Rough figures, taken from calculations and perturbed at random

Formula; Space group; Case; Functional; Remark; Result
B4 ZnO; -; copper-gallium pair (Cu_Zn–Ga_Zn); approximate hybrid DFT (HSE06); -; (0/1+) charge transition level above the VBM 2.05 eV
InGaZnO4; P2/m; Sn on Ga's site next to interstitial O, an ordered alloy; approximate hybrid DFT (HSE06); -; complex binding energy (Sn_Ga¹⁺ + Oᵢ²⁻ ⇌ (Sn_Ga–Oᵢ)¹⁻, energy released on pairing) 1.13 eV
CdTe; F-43m; Cl migration by the vacancy mechanism, zinc-blende, on Te's site, paired with a vacancy of Te, charge +1; approximate DFT (r2SCAN); The lowest form's or the saddle's largest moves, in the smaller cell and then in HSE06, add up to over 0.8 Å, so HSE06's value is less sure; migration barrier for 3D diffusion 1.51 eV
beta-Si3N4; P63/m; B on Si's site next to interstitial O; approximate hybrid DFT (HSE06); "B_Si–O_i(0) can rearrange into a lower defect; B_Si–O_i can rearrange into a lower defect"; (1-/0) charge transition level above the VBM 0.96 eV
m-HfO₂; -; tungsten-oxygen pair (W_Hf–Oᵢ); approximate hybrid DFT (HSE06); W_Hf–O_i(+2) is lower with its parts further apart; (0/2+) charge transition level above the VBM 1.56 eV
alpha-quartz SiO₂; -; aluminum-sulfur pair (Al_Si–S_O); approximate hybrid DFT (HSE06); -; complex binding energy (neutral defects, energy released on pairing) 1.57 eV
cubic MgO; Fm-3m; boron-nitrogen pair (B_Mg–N_O); approximate hybrid DFT (HSE06); some electrons of B_Mg(-2) may be the host's own; complex binding energy (Fermi energy at the conduction band edge, energy released on pairing) 1.36 eV
tetragonal GeO₂; P4₂/mnm; Asᵢ migration, rutile, q=+3; approximate hybrid DFT (HSE06); -; migration energy barrier along the [0 1 0] direction 1.51 eV
4H-SiC; -; nitrogen-nitrogen pair (Nᵢ–Nᵢ); approximate hybrid DFT (HSE06); N_i can rearrange into a lower defect; complex binding energy (neutral defects, energy released on pairing) 2.58 eV
α-CaF₂; -; calcium divacancy (V_Ca–V_Ca); approximate hybrid DFT (HSE06); v_Ca–v_Ca(-4) may not be converged; complex binding energy (Fermi energy at the conduction band edge, energy released on pairing) -2.07 eV
diamond cubic Si; Fd-3m; sulfur-zinc pair (S_Si–Zn_Si); approximate hybrid DFT (HSE06); -; (0/1+) charge transition level above the VBM 0.34 eV
cubic Sc₂O₃; Ia-3; Wᵢ migration, bixbyite, q=+2, unpaired electrons: 2; approximate DFT (r2SCAN); -; migration barrier for 3D diffusion 2.62 eV